Approximate values: calculated results with some random noise added.

In the case of amorphous Al0.5Ti0.5O1.5N0.17 on monolayer MoS2 (remark: a learned potential made the glass; this method failed its lab check), the hole barrier from approximate r²SCAN with hybrid band edges is about 1.67 eV.
Result for substitutional lithium on the zinc site adjacent to substitutional sodium on the zinc site in ZnO (remark: a level of Li_Zn–Na_Zn(0) may be missing; at or just beyond a band edge in HSE06), approximate PBE0 level, transition level above valence band (0/-1): about 0.74 eV.
Within approximate DFT (r2SCAN), the transition level above valence band (0/-1) for a silicon-on-hafnium antisite adjacent to a missing oxygen atom in zircon-type HfSiO$_{4}$ comes to about 3.77 eV.
With approximate r²SCAN with HSE06 band edges, the electron barrier for HfZn2 on CdS(000-1) (remark: this method failed its lab check) is 0.80 eV.
Here the transition level above valence band (0/-1) for C on Si's site next to C on Si's site in α-quartz SiO2 (P3221) (remark: C_Si–C_Si(0) may not be converged; the host may rearrange around C_Si–C_Si(-1)) is given by approximate hybrid DFT (HSE06) as about 6.2 eV.
In the approximate DFT (r2SCAN) description of substitutional oxygen on the carbon site adjacent to a missing carbon atom in 4H-SiC (P6$_{3}$mc), the binding energy (positive if they attract) (O_C(+2) + v_C(0) → O_C–v_C(+2)) is about 1.3 eV.
